Estimates for ideal, clean interfaces

estimated r²SCAN+rVV10 run on magnesium germanium phosphide (110) with a Sr2PdO3(001) overlayer finished: work of separation per unit area = 0.73 J/m2
estimated r²SCAN+rVV10 run on Cr3C(001) with a dinickel boride (101) overlayer finished: work of separation per unit area = 5.27 J/m2
estimated r²SCAN+rVV10 run on BST50(110) [perovskite (100)] with a copper(I) sulfide (101) overlayer finished: work of separation per unit area = 0.67 J/m2
estimated r²SCAN+rVV10 run on indium bismuthide (001) with a V3S(110) overlayer finished: work of separation per unit area = 1.24 J/m2
estimated r²SCAN+rVV10 run on Nb5N6(0001) with a titanium digermanide (010) overlayer finished: work of separation per unit area = 2.26 J/m2
estimated r²SCAN+rVV10 run on rubidium hexachlorotellurate (110) with a palladium diarsenide (110) overlayer (remark: this method failed a lab check: work of separation) finished: work of separation per unit area = 0.3 J/m2
estimated r²SCAN+rVV10 run on iridium(111) on tungsten disilicide (001) (molybdenum disilicide type) (remark: this method has passed no lab check, and failed one on pairs that react) finished: interface separation energy = 4.69 J/m2
estimated r²SCAN+rVV10 run on Pm-3m BaMoO3(100) on C2/m CuAl(001) finished: work of separation per unit area = 2.67 J/m2